# Estimates from a network trained on simulations for possibly hypothetical materials (not first-principles results)

With ML-r2SCAN with HSE06 band edges, we obtain for Cr on Lu's site in LuTaO4 (I41/a) (remark: further charges may be stable) a transition level above valence band (+1/0) of 1.60 eV.